Surrogate-model predictions

Crystal & Theory & Remark & W_sep [J/m^2] \\
\hline
Sn(100) on Hf-ended SrHfO3(010) (orthorhombic perovskite structure) & ML-r²SCAN+rVV10 & this method failed a lab check: a work of adhesion's change between two substrates & 0.7 \\
Cu₃Al (021) on FeRh (110) & ML-r²SCAN+rVV10 & - & 3.4 \\
TiRu (100) on LaSb (100) & ML-r²SCAN+rVV10 & - & 2.6 \\
Fm-3m ScSb(100) on C2/m SrBi2O4(100) & ML-r²SCAN+rVV10 & this method failed a lab check: work of separation & 0.6 \\
Cu(111) on AlN(11−20) (wurtzite structure) & ML-r²SCAN+rVV10 & this method failed its lab check & 1.8 \\
TaSb₂ (101̄) on monoclinic MoO₂ (101̄) & ML-r²SCAN+rVV10 & - & 1.1 \\
Im-3m Li(111) on Fm-3m TbAs(100) & ML-r²SCAN+rVV10 & - & 1.4 \\
HfH₂ (112) on ferroelectric orthorhombic HfO₂ (100) & ML-r²SCAN+rVV10 & this method failed a lab check: work of separation & 1.6 \\
ZrMo₂O₈ (201̄) on cubic ZnS (111)A & ML-r²SCAN+rVV10 & - & 1.1 \\
Fm-3m Pb(111) on I-42d MgSiAs2(100) & ML-r²SCAN+rVV10 & this method failed a lab check: work of separation & 0.8 \\
ScTaO₄ (010) on Sr₂Ge (100) & ML-r²SCAN+rVV10 & - & 1.1 \\
Cu (100) on TiAl₃ (001) & ML-r²SCAN+rVV10 & - & 3.3 \\
Be (0001) on SrY₂O₄ (001) & ML-r²SCAN+rVV10 & this method failed a lab check: work of separation & 1.6 \\
Fm-3m TiC(100) on P6/mmm YGa2(10-11) & ML-r²SCAN+rVV10 & - & 1.8 \\
W₂B (001) on NiSb (101̄1) & ML-r²SCAN+rVV10 & - & 4 \\
Li(110) on HfSiO4(101) (zircon structure) & ML-r²SCAN+rVV10 & this method failed a lab check: a work of adhesion's change between two substrates & 1.9 \\
CdO (100) on Ba₂ZnBi₂ (010) & ML-r²SCAN+rVV10 & - & 0.9 \\
CoGe₂ (201) on FePt (001) & ML-r²SCAN+rVV10 & - & 3.8 \\
YPd₃ (110) on ZnO (112̄0) & ML-r²SCAN+rVV10 & this method failed a lab check: work of separation & 2 \\
C2/m TaSb2(10-1) on Im-3m Li(100) & ML-r²SCAN+rVV10 & - & 1.8 \\
YbIn (100) on K₂SO₄ (001) & ML-r²SCAN+rVV10 & this method failed a lab check: work of separation & 0.6 \\
MnGa (001) on Co₂MnGa (110) & ML-r²SCAN+rVV10 & - & 4.2 \\
Ag (110) on YbSi₂ (112̄1) & ML-r²SCAN+rVV10 & - & 1.7 \\
CuAu(101) on YF3(001) (β-YF3 structure) & ML-r²SCAN+rVV10 & this method failed a lab check: a work of adhesion's change between two substrates & 0.6 \\